Estimated by a model fitted to DFT

NaTlO2 (10-14) (R-3m) with a Cu15Si4 (110) (I-43d) overlayer was studied in ML-predicted r²SCAN+rVV10 (remark: this method failed a lab check: work of separation), where its work of separation equals 1.4 J/m². Within ML-predicted r²SCAN+rVV10, Tb (0001) (P63/mmc) with a HfMo2 (111) (Fd-3m) overlayer is found to have a work of separation of 3.85 J/m². Pmmn Cu3Sn(021) on P63/mcm Zr5Al3C(10-10) was studied in ML-predicted r²SCAN+rVV10, where its work of separation equals 2.75 J/m². Within ML-predicted r²SCAN+rVV10, AlP (110) (F-43m) with a MnF2 (100) (P42/mnm) overlayer is found to have a work of separation of 1.09 J/m². CoSi2 (111) (Fm-3m) with a BaPd (111) (Cmcm) overlayer was studied in ML-predicted r²SCAN+rVV10, where its work of separation equals 1.92 J/m². Fm-3m Ir(111) on Cmc21 Si2N2O(010) was studied in ML-predicted r²SCAN+rVV10 (remark: this method failed a lab check: work of separation), where its work of separation equals 2.4 J/m². Within ML-predicted r²SCAN+rVV10, CuAlSe2 (101) (I-42d) with a Co2FeAl (110) (Fm-3m) overlayer (remark: this method failed a lab check: work of separation) is found to have a work of separation of 1.58 J/m². TiH2 (112) (I4/mmm) with a Ti8C5 (01-12) (R-3m) overlayer was studied in ML-predicted r²SCAN+rVV10, where its work of separation equals 3.1 J/m². GaAs (110) (F-43m) with a TaSi2 (10-10) (P6422) overlayer was studied in ML-predicted r²SCAN+rVV10 (remark: this method failed a lab check: work of separation), where its work of separation equals 1.77 J/m². Within ML-predicted r²SCAN+rVV10, Imma BaAg2(011) on I41/amd TiO2(101) (remark: this method failed a lab check: work of separation) is found to have a work of separation of 1.03 J/m². Within ML-predicted r²SCAN+rVV10, Pm-3m SrHg(100) on P4/mmm CuAu(001) is found to have a work of separation of 2.33 J/m². Within ML-predicted r²SCAN+rVV10, Ru (0001)/Ti-ended Ti5Si3 (10−11) (remark: this method has passed no lab check, and failed one on pairs that react) is found to have a work of separation of 4.86 J/m².